Estimates for ideal, clean interfaces

compound & theory & remark & separation work [J/m^2] \\
\hline
hexagonal Ru(10-10) on tetragonal TiSb2(101) & surrogate r2SCAN+rVV10 & - & 3.57 \\
Ccce AuSn4(010) on P42/mnm MgSb2O6(001) & surrogate r2SCAN+rVV10 & this method failed a lab check: work of separation & 1.95 \\
Fm-3m Co2MnSi(110) on I-42d ZnCN2(110) & surrogate r2SCAN+rVV10 & this method failed a lab check: work of separation & 0.87 \\
hexagonal Pt2Si3(10-10) on orthorhombic Sr2Nb2O7(010) & surrogate r2SCAN+rVV10 & this method failed a lab check: work of separation & 0.92 \\